Neither calculated nor measured, every value below is a machine-learned model's estimate of what the named method would find. Some random noise has been added.

When a hydrogen–bismuth defect pair (H_{i}–Bi_{N}) in zinc-blende BN is treated with ML-predicted DFT-HSE06, the binding energy for neutral defects (positive means attraction) is -0.3 eV.
ML-predicted DFT-HSE06 predicts the complex binding energy for neutral defects (> 0 is attractive) for As on Ga's site next to Ge on Zn's site in InGaZnO4 (P2/m, an ordered alloy) to be 0.7 eV.
Evaluating the interfacial dopant segregation energy for the Se_Ge substitutional defect at the plane of contact between ZrSi (FeB type) and Ge (001) (remark: an idealized interface) with ML-predicted DFT-r2SCAN gives about -3.0 eV.
For a system consisting of HfSi (210) covered first with nitrogen at an areal density of 3.8 nm^-2 and then with Al3Sc (111) (remark: this method has passed no lab check, and failed one on pairs that react), the ML-predicted r2SCAN+rVV10 relaxed work of separation is 2.2 J/m2.
The table lists the ML-predicted DFT-r2SCAN work of separation (relaxed separated slabs minus the joined interface, per unit area, with the impurity on its preferred side) for the Ru (0001)/Zr-terminated CaZrO3 (010) junction incorporating a sheet density of 1.0e15 boron atoms per cm² (remark: not checked against measurements) as 2.7 J/m2.
If ML-predicted DFT-r2SCAN is used for the Ga (010)/WSi2 (101) interface after the addition of carbon at 0.62 monolayer coverage (remark: not checked against measurements), the resulting relaxed work of separation is 2.08 J/m2.
What does ML-predicted DFT-HSE06 give for the association energy (neutral defects, positive if bound) of interstitial Au next to interstitial Zr in diamond cubic Si (Fd-3m)? about 1.21 eV.
Going by ML-predicted DFT-r2SCAN, the interface segregation energy (referenced to the dopant inside the semiconductor, negative if the best interface site attracts it) for the Nb5Si3/Ge (111) heterointerface hosting a single chlorine interstitial (remark: an idealized interface) should be about -3.0 eV.
If you need the binding energy of the complex for neutral pair from neutral constituents (energy cost of separating the pair) for interstitial fluorine next to oxygen at the silicon position in zinc-blende Si₀.₅Ge₀.₅ (ordered alloy), ML-predicted DFT-HSE06 gives about 2.0 eV.
